Rough figures, taken from calculations and perturbed at random

According to approximate r2SCAN meta-GGA, vacancy-mediated Se diffusion on the P sublattice in gallium phosphide GaP (doubly negative) has a three-dimensional migration energy of 3.1 eV.
At the approximate r2SCAN meta-GGA level, Sb migration by the interstitial mechanism in Ge [Fd-3m] (diamond-cubic, charge +1) shows a three-dimensional migration energy of 0.4 eV.
At the approximate r2SCAN meta-GGA level, Ta migration by the vacancy mechanism in Ru [P63/mmc] (hcp, on Ru's site, paired with a vacancy of Ru) shows a three-dimensional migration energy of 2.23 eV.
According to approximate HSE06 hybrid DFT, P migration by the interstitial mechanism in Al2O3 [R-3c] (corundum, charge +5) (remark: r2SCAN's barrier changed by +0.91 eV from the smaller supercell to the larger, so it may not be converged in the cell's size) has a three-dimensional migration energy of 3.99 eV.
At the approximate r2SCAN meta-GGA level, diffusion of interstitial Ar in SiC [P6_3mc] (4H, net charge 0) (remark: At the highest saddle the closed shell isn't the lowest electronic state) shows a (0 0 1) in-plane migration barrier of 2.16 eV.
At the approximate r2SCAN meta-GGA level, vacancy-mediated Cu diffusion on the Be sublattice in beryllium oxide BeO [P6_3mc] (wurtzite, doubly negative, unpaired electrons: 1) shows a (0 0 1) in-plane migration barrier of 2.11 eV.
At the approximate r2SCAN meta-GGA level, vacancy-mediated Ta diffusion on the Ni sublattice in Ni shows a three-dimensional migration energy of 1.17 eV.
At the approximate r2SCAN meta-GGA level, diffusion of interstitial Ga in calcium fluoride CaF2 [Fm-3m] (fluorite-type, singly positive) shows a three-dimensional migration energy of 1.15 eV.
At the approximate r2SCAN meta-GGA level, vacancy-mediated N diffusion on the O sublattice in lanthanum oxide La2O3 [P-3m1] (hexagonal, singly positive) shows a (0 0 1) in-plane migration barrier of 0.71 eV.
At the approximate r2SCAN meta-GGA level, diffusion of interstitial Mg in yttrium aluminum oxide Y3Al5O12 [Ia-3d] (garnet, doubly positive) shows a three-dimensional migration energy of 0.47 eV.
According to approximate r2SCAN meta-GGA, Hf migration by the vacancy mechanism in TiO2 [P42/mnm] (rutile, on Ti's site, paired with a vacancy of Ti, charge -4) has a migration barrier along [0 0 1] of 2.83 eV.
At the approximate r2SCAN meta-GGA level, vacancy-mediated Ti diffusion on the Zn sublattice in zinc telluride ZnTe (net charge 0) shows a three-dimensional migration energy of 1.2 eV.